Surrogate-model predictions

1. ZnIn₂Se₄(001) covered by BaNbO₃(100): ML-estimated r²SCAN+rVV10 (remark: this method failed a lab check: work of separation) work of separation 1.58 J/m²
2. RbCaF₃(100) covered by As(0001): ML-estimated r²SCAN+rVV10 (remark: this method failed a lab check: work of separation) work of separation 0.27 J/m²